Estimates for ideal, clean interfaces

Compound	Theory	Remark	Ideal work of separation [J m⁻²]
Sn(100) on N-ended Ta2N(−12−11) (ε-Fe2N structure)	estimated r²SCAN+rVV10	this method has passed no lab check, and failed one on pairs that react	1.84
P63/mmc Dy(0001) on Fm-3m LaSb(100)	estimated r²SCAN+rVV10	-	1.61
I4/mcm Zr2Ni(110) on Pnma Sr2Si(100)	estimated r²SCAN+rVV10	this method failed a lab check: work of separation	1.84
Pm-3m TbHg(110) on R-3m Sr2NBr(10-11)	estimated r²SCAN+rVV10	this method failed a lab check: work of separation	1.02
delafossite PtCoO$_{2}$(0001) grown on tetragonal tantalum arsenide (001)	estimated r²SCAN+rVV10	-	6.95
Pm-3n Nb3Pt(100) on Fd-3m MgIn2S4(100)	estimated r²SCAN+rVV10	this method failed a lab check: work of separation	3.09
hexagonal magnesium(10$\bar{1}$1) grown on cubic Mo$_{3}$Ga(100)	estimated r²SCAN+rVV10	-	2.59
NaCl-type thorium monoselenide (100) grown on tetragonal Zr$_{3}$Te(100)	estimated r²SCAN+rVV10	-	1.76